Surrogate-model predictions

At the estimated HSE06 level, a pair made of Y at the Hf position and C in an interstitial position in zircon-type HfSiO₄ (remark: shallow levels aren't counted) shows an E_CBM - E(3-/2-) of 2.07 eV.

At the ML-HSE06 level, the H–vacancy pair in cubic C [Fd3̄m] shows an association energy ((H_C–V_C)³⁻ formed from H_C⁻ + V_C²⁻, positive if bound) of 1.5 eV.

At the ML-estimated HSE06 level, a pair made of N at the O position and P at the O position in MgO (remark: shallow levels aren't counted) shows an E(2+/4+) - E_VBM of 1.13 eV.

At the ML-HSE06 level, a pair made of B at the Si position and Y at the Si position in low quartz (SiO₂) (remark: shallow levels aren't counted) shows an E(-/0) - E_VBM of 2.24 eV.

According to estimated HSE06, a pair made of C at the O position and Hf at the Sn position in rutile SnO₂ (remark: shallow levels aren't counted) has an E(2+/4+) - E_VBM of 1.55 eV.

According to ML-HSE06, La on Hf's site next to Lu on Hf's site in HfO2 [Pca21] has an association energy ((La_Hf–Lu_Hf)²⁺ formed from La_Hf⁺ + Lu_Hf⁺, positive if bound) of 0.77 eV.

At the surrogate HSE06 level, a pair made of B at the W position and F at the S position in 2H-WS₂ shows an association energy (neutral pair from neutral constituents, positive if bound) of 1.85 eV.

At the surrogate HSE06 level, a pair made of Cl in an interstitial position and a native N interstitial in AlN (remark: shallow levels aren't counted) shows an E(0/+) - E_VBM of 1.86 eV.